compound & symmetry & system & theory & result \\
\hline
Ca4Al6O12Se & I-43m & - & ML-DFT (r2SCAN) & Tr(κL)/3 of the isotopically pure material at 300 K (BTE, r2SCAN functional) 3 W m⁻¹ K⁻¹ \\
Zn2VBrO7 & Pc & - & ML-DFT (r2SCAN) & Tr(κL)/3 of the isotopically pure material at 300 K (BTE, r2SCAN functional) 1.3 W m⁻¹ K⁻¹ \\
CdBrCl & P4/nmm & at 300 K & ML-DFT (r2SCAN) & κL (isotopically pure) 1.4 W m⁻¹ K⁻¹ \\
Tl3InGe4Te12As4 & C2/c & - & ML-r2SCAN+rVV10 & Tr(κL)/3 of the isotopically pure material at 300 K (BTE, r2SCAN functional) 0.31 W m⁻¹ K⁻¹ \\
barium molybdate & P21/c & at 300 K & ML-DFT (r2SCAN) & κL (isotopically pure) 0.9 W m⁻¹ K⁻¹ \\
Zn4CdHgSe6 & Pna21 & - & ML-DFT (r2SCAN) & Tr(κL)/3 of the isotopically pure material at 300 K (BTE, r2SCAN functional) 2.0 W m⁻¹ K⁻¹ \\
CsNiPuO6 & C2 & at 300 K & ML-r2SCAN+U & κL (isotopically pure) 2.5 W m⁻¹ K⁻¹ \\
La2O3 & P1 & temperature: 300 & ML-DFT (r2SCAN) & Tr(κL)/3 of the isotopically pure material at 300 K (BTE, r2SCAN functional) 2.5 W m⁻¹ K⁻¹ \\
Bi3GaSe6 & R3 & - & ML-DFT (r2SCAN) & Tr(κL)/3 of the isotopically pure material at 300 K (BTE, r2SCAN functional) 0.6 W m⁻¹ K⁻¹ \\
Rb2K12Se7 & R-3 & - & ML-DFT (r2SCAN) & Tr(κL)/3 of the isotopically pure material at 300 K (BTE, r2SCAN functional) 1.0 W m⁻¹ K⁻¹ \\
pyrochlore neodymium stannate & - & at 300 K & ML-DFT (r2SCAN) & κL (isotopically pure) 6 W m⁻¹ K⁻¹ \\
Pb7Br2F12 & P-6 & at 300 K & ML-DFT (r2SCAN) & κL (isotopically pure) 0.7 W m⁻¹ K⁻¹ \\